Machine-learning estimates.

ML-DFT (r2SCAN) predicts that CaY2SiO6 in No. 9 has an elastic constant (C13) of 76 GPa.
ML-r2SCAN+rVV10 and r2SCAN predicts that SrCaCdSb2 in No. 36 has an elastic constant (C13) of 22 GPa.
ML-DFT (r2SCAN) gives Na5Sn2GeRh2 in No. 87 an elastic constant (C13) of 24 GPa.
ML-DFT (r2SCAN) gives Ba2Cu3Si in Pmm2 an elastic constant (C13) of 32 GPa.
ML-r2SCAN+rVV10 gives Ti3Be6Cd5Ag6Te14Se6 in No. 2 an elastic constant (C13) of 31 GPa.
ML-r2SCAN+rVV10 predicts that C6H8Pb2F6N4 in No. 15 has an elastic constant (C13) of 25 GPa.
ML-DFT (r2SCAN) gives Ag2Si2S5 in P1 an elastic constant (C13) of 25 GPa.
ML-DFT (r2SCAN) gives MgGaTeO6 in No. 14 an elastic constant (C13) of 89 GPa.
ML-r2SCAN+U predicts that CaSrFeMoO6 in No. 7 has an elastic constant (C13) of 117 GPa.
ML-DFT (r2SCAN) predicts that Y3ZnMg2 in P-3m1 has an elastic constant (C13) of 15 GPa.
ML-DFT (r2SCAN) predicts that VNb3Mo2 in No. 123 has an elastic constant (C13) of 133 GPa.
ML-r2SCAN+rVV10 gives C6H4ClV2N5 in No. 1 an elastic constant (C13) of 14 GPa.
ML-r2SCAN+U and HSE06 gives Mg4TiSnO8 in No. 22 an elastic constant (C13) of 102 GPa.
ML-r2SCAN+rVV10 gives SrCaZnSbN in No. 36 an elastic constant (C13) of 31 GPa.
ML-DFT (r2SCAN) gives Ca7Ga14NiSn21 in I4/mmm an elastic constant (C13) of 35 GPa.
ML-DFT (r2SCAN) gives Sr2YPt9 in No. 166 an elastic constant (C13) of 108 GPa.
ML-DFT (r2SCAN) predicts that Y3Ti3Pt2Ga in P-62m has an elastic constant (C13) of 77 GPa.
ML-DFT (r2SCAN) predicts that Sc2Mn2V4GaRu2 in No. 71 has an elastic constant (C13) of 75 GPa.
ML-DFT (r2SCAN) gives RhNi3Mn8 in Cm an elastic constant (C13) of 65 GPa.
ML-DFT (r2SCAN) gives Ir5Mg4 in No. 87 an elastic constant (C13) of 127 GPa.
ML-DFT (r2SCAN) gives CuCa6Mg2 in C2/m an elastic constant (C13) of 15 GPa.
ML-DFT (r2SCAN) gives Sr2Pd2SiPO2 in No. 99 an elastic constant (C13) of 63 GPa.
ML-r2SCAN+rVV10 gives MgBe3Te4 in No. 115 an elastic constant (C13) of 38 GPa.
ML-DFT (r2SCAN) predicts that KLi2BSe2S in No. 2 has an elastic constant (C13) of 15 GPa.